ZnSe (Fm-3m), Se migration by the vacancy mechanism, charge: -2, path: the easiest / ML-r2SCAN+rVV10 on a learned potential's paths / diffusion barrier 1.00 eV
BaRuO4 (P21/c) / ML-r2SCAN and HSE06 / static εr 12.0
cubic Pd3Sn(100) grown on cubic YNiSb(110) / ML-r2SCAN+rVV10 (remark: this method failed a lab check) / separation work 2.98 J/m²
NiP3 on diamond(111) / ML-r2SCAN with HSE06 band edges (remark: this method failed a lab check) / electron Schottky barrier 4.08 eV